Surrogate-model predictions

With ML-estimated r2SCAN+rVV10, we obtain for orthorhombic PdSi(101) on top of orthorhombic TiGe₂(010) a work of separation of 2.05 J/m².
With ML-estimated r2SCAN+rVV10, we obtain for cubic Fe₄N(110) on top of rhombohedral B₁₃C₂(011̄2) a work of separation of 4.97 J/m².